Predictions of a model fitted to DFT for known or invented materials (not simulated directly).

[ML-r²SCAN+rVV10] Zr(10-11) (P6₃/mmc)/GeTe(100) (Fm-3m) interface (remark: this method failed a lab check): work of separation = 2.8 J/m²
[ML-hybrid DFT (HSE06)] Rb2CdZn4As4 [Cmcm]: ε∞ = 10
[ML-r²SCAN+rVV10 with HSE06 band edges] ML GaS supported on AuAl₂(111) (remark: this method failed a lab check): ΦBn = 0.6 eV
[ML-DFT (r2SCAN)] CoFeN glass (atomic ratio Co:Fe:N = 70:17:13) (remark: a learned potential made the glass): energy of formation from the elements = 0.1 eV per atom